Estimates, from a fitted model

# ML-estimated lattice constant [angstroms]; ML-estimated thermal conductivity [W/(m K)]; ML-estimated average volume per atom [Å³]; ML-estimated shear modulus [GPa]
K5Co0.77Sb2.23 (I4/mcm): 9.13 0.93 36 8
Tm3BrN (Pm-3m): 4.262 8.9 21 46
SmTe2 (Pa-3): 4.805 13.9 29 30
Zn13Si10H12O34F10 (R-3): 9.55 2.83 11.0 33
CrCoSr3S6 (R-3c): 10.96 1.02 22 30
Zr2SiC (P63/mmc): 3.319 29.3 15.7 100
CePtEr4 (F-43m): 12.58 0.82 28 24
Hg2Zr4N (Fd-3m): 9.51 5.3 18.6 66